At the ML-r²SCAN with HSE06 band edges level, a F vacancy ($\mathrm{V_{F}}$) in Ca2 Cd1 F18 Sn3 [I4/mcm] (remark: further charges may be stable) shows a trap level E$_t$ − E$_v$ (+1/0) of 5.08 eV.
According to ML-r²SCAN+rVV10, amorphous Al88Pb12 oxide (remark: a learned potential made the glass) has a tensile modulus of 123 GPa.
At the ML-r²SCAN+rVV10 level, cubic Cu$_3$TaSe$_4$(110) deposited on hexagonal MoTe$_2$(0001) (remark: this method failed a lab check) shows a work of separation per unit area of 0.40 J/m².
According to ML-HSE06 + SOC, the Hg$_{0.625}$Cd$_{0.375}$Se/Ge interface, coherently strained to (110)-oriented GaAs (remark: this method failed a lab check) has a barrier height for electrons going from Hg$_{0.625}$Cd$_{0.375}$Se to Ge of 0.92 eV.
At the ML-r2SCAN level, Ca2 Mn1 S5 Y1 [Cmc2$_1$] (T = 300 K) shows an isotopically pure lattice thermal conductivity of 1.25 W m⁻¹ K⁻¹.
According to ML-r²SCAN+rVV10, bismuth sulfobromide [Pnma] (T = 300 K) has an isotopically pure lattice thermal conductivity of 1.24 W m⁻¹ K⁻¹.
According to ML-r²SCAN+rVV10, half-Heusler NdPdBi(110) deposited on orthorhombic LaInO$_3$(100) (remark: this method failed a lab check) has a work of separation per unit area of 1.59 J/m².
According to ML-r²SCAN+rVV10, As1 In3 S6 [P1] has an E$_f$ of -0.57 eV per atom.